Surrogate-model predictions

crystal; space group; case; functional; remark; result
monoclinic HfO2; -; Si on O's site next to interstitial Li; ML-estimated HSE06; shallow levels aren't counted; thermodynamic charge transition level (0/-1) from the valence band 3.17 eV
α-quartz SiO2; -; vacancy on the O sublattice as a nearest neighbour of one Sc atom in place of a host Si atom; ML-estimated HSE06; -; pair binding energy (Sc_Si(-1) + v_O(0) → Sc_Si–v_O(-1)) 0.4 eV
HfZrO4; Pc; In on Hf's site next to interstitial O, an ordered alloy; surrogate HSE06; shallow levels aren't counted; transition level for +1/-1 relative to the VBM 1.22 eV
Al2O3; R-3c; P(O) diffusing via V(O), q = +1, corundum; estimated HSE06; -; migration barrier 2.67 eV
rutile GeO2; -; S-on-O substitution paired with the Si_Ge substitutional defect at nearest-neighbour distance; ML-predicted HSE06; -; defect-pair binding energy for S_O(0) + Si_Ge(0) → S_O–Si_Ge(0) -0.14 eV
molybdenite (MoS2); P63/mmc; substitutional zinc on the molybdenum sublattice beside carbon replacing a molybdenum atom; surrogate HSE06; shallow levels aren't counted; -2/-3 ionization level above the VBM 1.15 eV
diamond cubic Si; -; arsenic at a silicon site paired with interstitial copper; estimated HSE06; shallow levels aren't counted; +2/+1 level relative to the VBM 0.57 eV
wurtzite GaN; -; Mn in place of one Ga atom next to an extra, interstitial Na atom; surrogate HSE06; shallow levels aren't counted; transition level above valence band (+1/0) 1.14 eV
In2O3; Ia-3; +1 state of the interstitial Mo atom, bixbyite; ML-predicted HSE06; -; migration barrier 1.42 eV
wurtzite BeO; -; nearest-neighbour pair of Ti occupying one Be site and Cu on the Be sublattice; ML-estimated HSE06; shallow levels aren't counted; transition level above valence band (+1/0) 4.66 eV
rutile SnO2; -; nearest-neighbour pair of Si at a site normally held by Sn and Ga on the Sn sublattice; estimated HSE06; -; binding energy (Fermi level at the conduction band's bottom) 0.12 eV
BN; F-43m; one Lu atom in place of a host B atom paired with Cr at an interstitial site at nearest-neighbour distance; ML-predicted HSE06; -; binding energy (positive if they attract) (Lu_B(0) + Cr_i(+2) → Lu_B–Cr_i(+2)) 0.9 eV
TiO2; P42/mnm; Mn migration by the interstitial mechanism, rutile, charge +2; ML-estimated HSE06; -; migration barrier 1.06 eV
wurtzite AlN; -; nearest-neighbor pair of a Cr interstitial and As substituting for N; surrogate HSE06; shallow levels aren't counted; depth of the +2/+1 level below the CBM 3.44 eV
4H-SiC; -; nearest-neighbor pair of a zinc atom occupying a silicon site and nickel in place of one silicon atom; estimated HSE06; shallow levels aren't counted; thermodynamic -1/-2 level above the valence band 1.27 eV
diamond; -; Sb_C substitutional defect paired with one P atom in place of a host C atom at nearest-neighbour distance; ML-HSE06; shallow levels aren't counted; charge transition level (+1/0) below the conduction band minimum 1.86 eV
zinc-blende GaAs; F-43m; C on As's site next to Ta on Ga's site; ML-estimated HSE06; -; binding energy of the 0 complex 0.41 eV
AlAs; -; interstitial Mo atoms in the 0 charge state, zinc-blende; surrogate r2SCAN; -; energy barrier for diffusion (excluding formation) 1.47 eV
monoclinic ZrO2; -; Se on O's site next to interstitial Cu; ML-HSE06; -; binding energy (positive if they attract) (Se_O(0) + Cu_i(+1) → Se_O–Cu_i(+1)) 0.53 eV
zinc-blende ZnSe; -; vacancy-mediated Sn_Zn (V_Zn partner) in charge state 0; surrogate HSE06; -; kinetic barrier to long-range diffusion 1.67 eV
β-Si3N4; P63/m; substitutional Lu on the Si sublattice beside I replacing a N atom; surrogate HSE06; -; binding energy of the neutral pair 3.85 eV
germanium; -; Ni atom at an interstitial site beside interstitial F; ML-predicted HSE06; -; binding energy associated with F_i(+1) + Ni_i(0) → F_i–Ni_i(+1) 0.21 eV
cubic CaF2; -; Sn on Ca's site next to interstitial Be; ML-predicted HSE06; shallow levels aren't counted; (0/-1) level measured from the valence band maximum 8.23 eV
InGaZnO4; -; Se_int(+6), ordered crystalline; ML-estimated r2SCAN; -; migration barrier 2.32 eV